Rough figures, taken from calculations and perturbed at random

approximate HSE06 predicts that an interstitial O atom paired with C at an interstitial site at nearest-neighbour distance in 4H-SiC (space group P63mc) has a binding energy of the -2 complex of 1.67 eV.

approximate HSE06 predicts that Zn in place of one Al atom beside an O atom occupying a N site in wurtzite AlN has a binding energy, neutral complex from neutral partners of 5.31 eV.

approximate HSE06 predicts that the first-neighbour pair formed by the V_O defect and a vacancy on the O sublattice in wurtzite BeO has a complex binding energy for total charge +1 of 0.49 eV.

approximate HSE06 gives Ga on the Hf sublattice paired with the Ga_Hf substitutional defect at nearest-neighbour distance in HfZrO4 (space group Pc) (an ordered alloy) (remark: the host may rearrange around Ga_Hf–Ga_Hf(+1); a lower state of Ga_Hf–Ga_Hf(+1) may be missing; the host may rearrange around Ga_Hf(+1)) an association energy for Ga_Hf(0) + Ga_Hf(+1) → Ga_Hf–Ga_Hf(+1) of 1.51 eV.

approximate HSE06 predicts that C occupying one B site paired with C at a site normally held by B at nearest-neighbour distance in cubic BN has a complex binding energy, C_B(-1) + C_B(+1) → C_B–C_B(0) of 1.58 eV.

approximate HSE06 predicts that the nearest-neighbour pair of a single Y atom replacing Hf and Zr occupying one Hf site in polar orthorhombic HfO2 has an energy released by the reaction Y_Hf(-1) + Zr_Hf(0) → Y_Hf–Zr_Hf(-1) of -0.07 eV.

approximate HSE06 gives the 1NN complex of an empty O lattice site with a single Al vacancy in alpha-Al2O3 (remark: v_Al–v_O(+3) can rearrange into a lower defect; the host may rearrange around v_Al–v_O(+3); the host may rearrange around v_Al(+1); v_Al can rearrange into a lower defect) a reaction energy gain for v_Al(+1) + v_O(+2) → v_Al–v_O(+3) of 1.45 eV.

approximate HSE06 gives the zirconium vacancy beside a F_O substitution in ZrSiO4 (space group I41/amd) (remark: v_Zr(-4) may not be converged) a binding energy (positive if they attract) (F_O(+1) + v_Zr(-4) → F_O–v_Zr(-3)) of 2.34 eV.

approximate HSE06 predicts that substitutional Ge on the C site with the Be_C substitutional defect as its nearest neighbour in cubic diamond (C) has an equilibrium binding energy at the conduction band's bottom of -1.22 eV.

approximate HSE06 gives P on the Si sublattice directly beside the Hf-on-Si substitution in β-Si3N4 (space group P63/m) (remark: some electrons of Hf_Si(-2) may be the host's own) a binding energy (positive if they attract) (Hf_Si(-2) + P_Si(-1) → Hf_Si–P_Si(-3)) of 1.35 eV.

approximate HSE06 gives the B-on-Si substitution adjacent to an extra H atom between lattice sites in α-quartz SiO2 (remark: B_Si–H_i(-2) is lower with its parts further apart; the host may rearrange around B_Si–H_i(-2)) a pair binding energy at total charge -2 of -1.2 eV.

approximate HSE06 predicts that substitutional Ga on the Zn sublattice paired with In replacing a Zn atom in wurtzite ZnO has a binding energy (positive if they attract) (Fermi level at mid-gap) of -0.52 eV.

approximate HSE06 gives C on O's site next to Mg on Zr's site in monoclinic ZrO2 a binding energy of the complex formed via C_O(0) + Mg_Zr(-2) → C_O–Mg_Zr(-2) of 0.6 eV.

approximate HSE06 gives the Ca_La-Si_Al pair in rhombohedral LaAlO3 a binding energy of the pair in charge state 0 of 0.72 eV.

approximate HSE06 predicts that the Sr_La-V_La complex in hexagonal La2O3 (remark: the host may rearrange around Sr_La–v_La(0); the host may rearrange around v_La(0)) has a fixed-charge binding energy for Sr_La(0) + v_La(0) → Sr_La–v_La(0) of 1.09 eV.

approximate HSE06 predicts that the Si-on-Ga substitution and the Si_Ga substitutional defect side by side in monoclinic Ga2O3 has a binding energy for Si_Ga(+1) + Si_Ga(+1) → Si_Ga–Si_Ga(+2) of -0.14 eV.

approximate HSE06 gives a single Al atom replacing Ge paired with substitutional N on the O site at nearest-neighbour distance in rutile GeO2 a binding energy (positive if they attract) (Al_Ge(-1) + N_O(0) → Al_Ge–N_O(-1)) of -0.47 eV.

approximate HSE06 gives the O vacancy adjacent to a vacancy on the Sn sublattice in rutile SnO2 (remark: v_O–v_Sn can rearrange into a lower defect; v_Sn(0) can rearrange into a lower defect; the host may rearrange around v_Sn(0); v_Sn can rearrange into a lower defect) a neutral complex dissociation energy of 4.26 eV.

approximate HSE06 predicts that O on P's site next to Si on Ga's site in zinc-blende GaP (space group F-43m) has a fixed-charge binding energy for O_P(+1) + Si_Ga(+1) → O_P–Si_Ga(+2) of 0.12 eV.

approximate HSE06 gives F on O's site next to interstitial H in HfSiO4 (space group I41/amd) a binding energy (positive if they attract) (F_O(+1) + H_i(+1) → F_O–H_i(+2)) of -0.45 eV.

approximate HSE06 predicts that a hydrogen atom at an interstitial site beside substitutional tin on the gallium sublattice in InGaZnO4 (space group P2/m) (an ordered alloy) has an energy gain upon Sn_Ga(+1) + H_i(+1) + 2 e⁻ → Sn_Ga–H_i(0) of 0.09 eV.

approximate HSE06 gives a nearest-neighbor pair of Si replacing an In atom and a Ga_In substitution in bixbyite In2O3 a binding energy with pair and constituents neutral of 0.35 eV.

approximate HSE06 gives the Se-on-Si substitution and the Bi_Si substitutional defect side by side in diamond cubic Si (space group Fd-3m) a binding energy of the neutral pair of 0.84 eV.

approximate HSE06 predicts that the 1NN complex of one Se atom in place of a host As atom with one Si atom in place of a host Ga atom in zinc-blende GaAs has an energy lowering upon pairing, Se_As(+1) + Si_Ga(+1) + 2 e⁻ → Se_As–Si_Ga(0) of -0.39 eV.

approximate HSE06 predicts that a nearest-neighbor pair of Mn substituting for Ga and substitutional In on the Ga sublattice in wurtzite GaN has a E_B (neutral) of 0.1 eV.

approximate HSE06 predicts that the nearest-neighbour pair of a vacant S site and the S vacancy in bulk 2H-MoS2 has a binding energy of the 0 complex of -0.23 eV.

approximate HSE06 gives phosphorus substituting for silicon paired with the silicon vacancy in SiGe, ordered as zinc blende (the real alloy is random) (remark: P_Si–v_Si(-1) can rearrange into a lower defect; P_Si–v_Si can rearrange into a lower defect; P_Si(+1) can rearrange into a lower defect) a reaction energy gain for P_Si(+1) + v_Si(-2) → P_Si–v_Si(-1) of 0.83 eV.

approximate HSE06 predicts that Zr on Y's site next to interstitial O in cubic Y2O3 has a binding energy for E_F pinned at the host's own trapped hole's level of -0.5 eV.

approximate HSE06 gives a complex of a vacant Ge site and the Li interstitial at nearest-neighbour separation in diamond-cubic Ge (space group Fd-3m) (remark: the atom fills the vacancy) a binding energy at E_F = the conduction band's bottom of 1.32 eV.

approximate HSE06 predicts that the Cl_Se-V_W pair in bulk 2H-WSe2 has a neutral binding energy of 2.39 eV.